Properties predicted by machine learning for known or invented materials (not first-principles results).

| Compound | Symmetry | System | Method | Remark | Result |
|---|---|---|---|---|---|
| orthorhombic Cr5FeIr6 | Immm, no. 71 | - | ML-r2SCAN meta-GGA | - | intrinsic resistivity at 300 K 28.3 uOhm cm |
| bilayer of HfI2 | - | - | ML-r2SCAN+rVV10 | this method failed a lab check | work of separation 0.257 J/m^2 |
| monoclinic Cd9Fe8Sb2O26 | C2/c, no. 15 | zirconium on the iron site (Zr_{Fe}) | ML-HSE06 hybrid DFT | further charges may be stable | acceptor level (0/-1) above Ev 3.03 eV |
| orthorhombic ordered CsI0.75Br0.25 | Cmmm, no. 65 | interstitial iodine diffusion, ion charge: 1, path: the easiest | ML-HSE06 on a learned potential's paths | - | migration barrier 0.21 eV |
| tetragonal AlCoSbO6 | P4/mmm, no. 123 | - | ML-r2SCAN meta-GGA | - | formation energy from the elements -1.80 eV/atom |
| cubic Cu2GeAl | Fm-3m, no. 225 | - | ML-r2SCAN+rVV10 | - | incompressibility 124 GPa |
| tetragonal MnRhIn5 | P4/mmm, no. 123 | - | ML-r2SCAN meta-GGA | - | incompressibility 76 GPa |
| YMgScVN | R-3m | (01-18) surface | an ML model of the study of adsorption in HSE06+D4 (starting from r2SCAN's structures) | - | ΔE_ads of H (HSE06-D4) -1.24 eV |
| GaAl4P5 | Imm2 | - | ML-r2SCAN meta-GGA | - | incompressibility 90 GPa |
| trigonal Sr5CaGe2Sb2O13 | P-3m1, no. 164 | (10-10) face, from the bulk band edges | ML-r2SCAN meta-GGA | - | ionization potential 3.71 eV |
| SrI2(100) [Pnma] with a hexagonal WC(10-10) overlayer | - | - | ML-r2SCAN+rVV10 with HSE06 band edges | this method failed a lab check | Schottky barrier Φn 3.03 eV |
| rhombohedral Lu2NiGeO6 | R-3, no. 148 | - | ML-r2SCAN+U | - | hole effective mass mh* 2.19 m_0 |
| Be2GeSiAs4 | I-4 | Sc on As's site | ML-HSE06 hybrid DFT | further charges may be stable | donor level (+1/0) above Ev 0.31 eV |
| monoclinic RbSbOSe2 | C2/m, no. 12 | - | ML-HSE06+D3 | - | εs 15.5 |
| Si0.9Ga0.1O1.95 on top of GaP | - | - | ML-r2SCAN with hybrid band edges | a learned potential made the glass; this method failed a lab check | electron barrier from GaP into Si0.9Ga0.1O1.95 2.84 eV |
| tetragonal Y2Ir4CuP3 | P-4m2, no. 115 | - | ML-r2SCAN meta-GGA | - | incompressibility 201 GPa |
| amorphous SiO2/HfO2 stack with an oxide layer whose cations are 50% molybdenum and 50% vanadium | - | - | ML-r2SCAN meta-GGA | a learned potential made the glass; this method failed a lab check; the HfO2 is largely crystalline | gate threshold voltage shift -0.246 V |
| monoclinic K2Na3Tl4Ag3F12 | C2/m, no. 12 | - | ML-r2SCAN+rVV10 | - | formation energy from the elements -2.18 eV/atom |
| P-3m1 La2O3(01-11) on P4/nmm BiOI(001) | - | - | ML-r2SCAN+rVV10 | this method failed a lab check | work of separation 0.32 J/m^2 |
| hexagonal BaAl2 | P6/mmm, no. 191 | - | ML-r2SCAN+rVV10 | - | estimated band gap 0.00 eV |
| C2F5O2P | P21 | - | ML-r2SCAN+rVV10 | - | hole effective mass mh* 15.1 m_0 |
| In0.5625Ga0.4375As/In0.3125Al0.6875As0.875P0.125 grown on In0.5Al0.5P(001) | - | - | ML-HSE06 + SOC | this method failed a lab check | electron barrier from In0.5625Ga0.4375As into In0.3125Al0.6875As0.875P0.125 0.66 eV |
| triclinic Ba7CaSb4O18 | P-1, no. 2 | - | ML-r2SCAN meta-GGA | - | electron effective mass 0.46 m_0 |
| orthorhombic thallous iodide | Cmcm, no. 63 | - | ML-HSE06+D3 | - | estimated band gap 2.63 eV |
| tetragonal WO3(001) deposited on cubic BaZrO3(100) | - | - | ML-r2SCAN+rVV10 with HSE06 band edges | - | hole barrier from WO3 into BaZrO3 -1.42 eV |
| orthorhombic Nb2O2(SrO3) | Cmc21, no. 36 | (311) face | ML-r2SCAN meta-GGA | - | E_surf 1.10 J/m^2 |
| cubic elemental silver | Fm-3m, no. 225 | dilute solid solution of rhodium | ML-r2SCAN meta-GGA | - | heat of solution with respect to the pure elemental solute 0.75 eV |
| cubic rubidium fluoride | F-43m, no. 216 | (110) face | ML-r2SCAN+rVV10 | - | E_surf 0.32 J/m^2 |
| hexagonal RbVCl3 | P63/mmc, no. 194 | absolute temperature 300 K | ML-r2SCAN+U+rVV10 | - | isotopically pure lattice thermal conductivity 1.23 W m-1 K-1 |
| In0.3125Ga0.6875As/AlAs0.875P0.125 grown on InP(001) | - | - | ML-HSE06 + SOC | this method failed a lab check | hole barrier from In0.3125Ga0.6875As into AlAs0.875P0.125 0.49 eV |
| Tc dissolved in Au at 750 K | - | - | ML-r2SCAN meta-GGA | - | intergranular segregation free energy -0.10 eV |
| amorphous Ta68Y32 oxide | - | - | ML-r2SCAN+rVV10 | a learned potential made the glass | Young's modulus 99 GPa |